All results below come from a machine-learned surrogate that estimates what the named method would give; none is a calculation or measurement. Some random noise has been added.

The ML-predicted DFT-r2SCAN best-site segregation energy (interface minus semiconductor interior) for a substitutional aluminum atom at the plane of contact between Nb3Ga2 and SiGe (110) (remark: an idealized interface) is -0.9 eV.
Estimated interface segregation energy (lowest-energy interface site minus semiconductor bulk site) for the Rh2Si/Si (111) heterointerface hosting a single nitrogen interstitial (remark: an idealized interface) (ML-predicted DFT-r2SCAN): -1.6 eV.
Method: ML-predicted DFT-r2SCAN; property: segregation energy (best interface site versus semiconductor bulk, negative values favour pile-up); structure: an extra cobalt atom between lattice sites at the plane of contact between a-Y0.6B0.4O1.5 and Si (001) (remark: an idealized interface; a learned potential made the glass); value: -0.1 eV.
The table lists the ML-predicted DFT-r2SCAN segregation energy (final minus initial energy as the dopant leaves the semiconductor interior for the best interface site) for the Ni_i defect at an interface site in the a-Ti0.8Si0.2O2/SiGe (001) stack (remark: an idealized interface; a learned potential made the glass) as about 0.43 eV.
The ML-predicted DFT-r2SCAN functional places the segregation energy (final minus initial energy as the dopant leaves the semiconductor interior for the best interface site) for one chlorine atom in an interstitial position in the interfacial region of ScPt3/Si (001) (remark: an idealized interface) at about -2.9 eV.
The short answer is that the ML-predicted DFT-r2SCAN segregation energy per atom (most stable interface position minus a position inside the semiconductor) for an interstitial vanadium atom where MoNi4 meets Si (111) (remark: an idealized interface) is -1.9 eV.
System: gallium on the Si sublattice sitting between the Hf3Si2 film and the Si (001) surface (remark: an idealized interface); functional: ML-predicted DFT-r2SCAN; best-site segregation energy: -1.5 eV.
